These calculated values have been blurred a little, so none is exact

| Crystal | Space group | Case | Method | Remark | Result |
|---|---|---|---|---|---|
| HZO | Pc | defect pair of a Hf vacancy defect and an O vacancy defect (Vac_Hf–Vac_O), ordered alloy phase | approximate HSE06 hybrid DFT | the host may rearrange around v_Hf–v_O(+1); the host may rearrange around v_Hf–v_O(0) | (0/1+) donor level above the valence band 1.65 eV |
| monoclinic zirconium dioxide | P2_1/c | defect pair of F incorporated on the O sublattice and Si incorporated on the Zr sublattice (F_O–Si_Zr) | approximate HSE06 hybrid DFT | - | association energy (energy cost of separating the pair) for neutral defects 0.6 eV |
| sapphire (aluminum oxide) | - | defect pair of Ca incorporated on the Al sublattice and an Al vacancy defect (Ca_Al–Vac_Al) | approximate HSE06 hybrid DFT | Ca_Al–v_Al(0) can rearrange into a lower defect; Ca_Al–v_Al can rearrange into a lower defect; the host may rearrange around v_Al(+1); v_Al can rearrange into a lower defect | association energy (energy cost of separating the pair) for Ca_Al[1-] + Vac_Al[1+] → (Ca_Al–Vac_Al)[0] 1.5 eV |
| zinc-blende GaSb | F-43m | Te on Sb's site next to a vacancy of Sb | approximate HSE06 hybrid DFT | Te_Sb–v_Sb(0) can rearrange into a lower defect; the host may rearrange around Te_Sb–v_Sb(0); Te_Sb–v_Sb can rearrange into a lower defect; v_Sb can rearrange into a lower defect | association energy (energy cost of separating the pair) for EF at midgap 0.81 eV |
| wurtzite GaN | P63mc | Li on Ga's site next to interstitial H | approximate HSE06 hybrid DFT | - | association energy (energy cost of separating the pair) for EF at the VBM 1.53 eV |
| bixbyite In2O3 | Ia-3 | Hf on In's site next to Si on In's site | approximate HSE06 hybrid DFT | - | association energy (energy cost of separating the pair) for Hf_In[1+] + Si_In[1+] → (Hf_In–Si_In)[2+] -0.12 eV |
| rhombohedral yttrium oxyfluoride | - | vacancy-assisted diffusion of substitutional B on Y sites, -3 charge state | approximate r2SCAN meta-GGA | The lowest form's or the saddle's largest moves, in the smaller cell and then in HSE06, add up to over 0.8 Å, so HSE06's value is less sure | Em in the (0 0 1) plane 3.15 eV |
| magnesia | - | defect pair of Al incorporated on the Mg sublattice and B incorporated on the Mg sublattice (Al_Mg–B_Mg) | approximate HSE06 hybrid DFT | Al_Mg–B_Mg can rearrange into a lower defect | association energy (energy cost of separating the pair) for EF at the VBM -0.05 eV |
| molybdenite (molybdenum disulphide) | P6_3/mmc | defect pair of Re incorporated on the Mo sublattice and a Mo vacancy defect (Re_Mo–Vac_Mo) | approximate HSE06 hybrid DFT | the donor level of Re_Mo is probably too deep | association energy (energy cost of separating the pair) for neutral defects 0.97 eV |
| IGZO | P2/m | defect pair of Hf incorporated on the In sublattice and Li incorporated on the Zn sublattice (Hf_In–Li_Zn), ordered alloy phase | approximate HSE06 hybrid DFT | - | (0/1+) donor level above the valence band 0.45 eV |
| aluminum nitride | - | defect pair of Y incorporated on the Al sublattice and Y incorporated on the Al sublattice (Y_Al–Y_Al) | approximate HSE06 hybrid DFT | - | association energy (energy cost of separating the pair) for Y_Al[0] + Y_Al[1+] → (Y_Al–Y_Al)[1+] 0.16 eV |
| cubic diamond (carbon) | - | defect pair of substitutional N and a C self-interstitial (N_C–C_i) | approximate HSE06 hybrid DFT | - | association energy (energy cost of separating the pair) for neutral defects 5.84 eV |
| monoclinic HfO2 | P21/c | C on O's site next to Nb on Hf's site | approximate HSE06 hybrid DFT | - | (3-/2-) triple acceptor level above the valence band 5.43 eV |
| 2H-WS2 | P63/mmc | O on S's site next to Re on W's site | approximate HSE06 hybrid DFT | the donor level of Re_W is probably too deep | association energy (energy cost of separating the pair) for O_S[0] + Re_W[0] → (O_S–Re_W)[0] 0.07 eV |
| 4H-silicon carbide | P6_3mc | defect pair of N incorporated on the C sublattice and O incorporated on the C sublattice (N_C–O_C) | approximate HSE06 hybrid DFT | - | (1+/2+) double donor level above the valence band 1.53 eV |
| germanium | - | defect pair of substitutional Al and substitutional Sb (Al_Ge–Sb_Ge) | approximate HSE06 hybrid DFT | - | association energy (energy cost of separating the pair) for Al_Ge[1-] + Sb_Ge[1+] → (Al_Ge–Sb_Ge)[0] 0.46 eV |